Estimates, from a fitted model

# ML-estimated band gap [eV]; ML-estimated shear modulus G [GPa]; ML-estimated T_m [K]
RbAlTe3 [P21/c]: 1.54 8.3 871
NbO$_{0.8633}$S$_{0.0267}$N: 2.08 125 2047
GaSb0.98As0.02: 0.66 33.8 963
RbTe$_4$TaAg$_2$: 1.42 6.4 931
Rb$_2$SnAs$_2$Se$_6$: 1.47 10.5 761
Ta$_{0.5}$Hf$_{0.5}$N$_{0.32}$O$_{1.68}$: 2.81 100 2270
BaSrHfSnO$_6$: 4.63 95 2489
lanthanum magnesium platinum oxide (La$_2$MgPtO$_6$): 2.42 70 2129